The following values are all machine-learning estimates of the named functional's results, rather than calculations or measurements. Some random noise has been added.

The predicted segregation energy (dopant energy at the best interface site minus that inside the semiconductor) for Se substituting for Si at the Mg/Si (110) interface (remark: an idealized interface), using ML-DFT-r2SCAN, is -2.33 eV.
The ML-DFT-r2SCAN prediction for the interfacial segregation energy of a single Ga atom replacing Si at the interface that Si (100) forms with Ta₂Si (remark: an idealized interface) is -1.23 eV.
The ML-DFT-r2SCAN functional places the segregation energy per dopant atom for an interstitial Co atom at the NbB/Si (100) interface (remark: an idealized interface) at -3.0 eV.
With ML-DFT-r2SCAN, the interface segregation energy (referenced to the dopant inside the semiconductor, negative if the best interface site attracts it) for the Zn interstitial sitting between the VIr film and the Si (111) surface (remark: an idealized interface) is about -2.15 eV.
Note that the ML-DFT-r2SCAN interface segregation energy for a single vanadium interstitial at the boundary between Si (110) and a film of ZrGa (remark: an idealized interface) is about -2.26 eV.
At the ML-DFT-r2SCAN level, the segregation energy (negative when the best interface site is more stable than a site inside the semiconductor) for one Se atom in place of a host Ge atom at the ZrSi/Ge (100) interface (remark: an idealized interface) is -2.8 eV.
The ML-DFT-r2SCAN number for the best-site segregation energy (interface minus semiconductor interior) of interstitial Sc in the interfacial region of TaPd₂/Ge (110) (remark: an idealized interface) is about -2.90 eV.
For an interface between Sc₃RuC₄ and Si (110) containing one Se atom in place of a host Si atom (remark: an idealized interface), the segregation energy per atom (most stable interface position minus a position inside the semiconductor) expected from ML-DFT-r2SCAN is -2.8 eV.
The solute segregation energy (energy with the dopant at its preferred interface site less that with it in the semiconductor) that ML-DFT-r2SCAN assigns to one Na atom in an interstitial position at the interface of YB₁₂ (relaxed from COD 2310102) on Si (110) (remark: an idealized interface) is -0.9 eV.
Question: For substitutional P sitting between the CuS₂ (relaxed from COD 9000742) film and the Si (110) surface (remark: an idealized interface), what is the interface segregation energy in ML-DFT-r2SCAN? Answer: -0.56 eV.
Estimated bulk-to-interface segregation energy for Sn on a host lattice site sitting between the Sr film and the Si (110) surface (remark: an idealized interface) (ML-DFT-r2SCAN): -1.3 eV.
For a system consisting of a single Au interstitial in the interfacial region of Mo₂C/SiGe (100) (remark: an idealized interface), the ML-DFT-r2SCAN interfacial dopant segregation energy is -2.9 eV.
Our ML-DFT-r2SCAN estimate of the segregation energy (negative when the best interface site is more stable than a site inside the semiconductor) for the AuCu/Ge (110) interface with B on a host lattice site (remark: an idealized interface) is -0.3 eV.
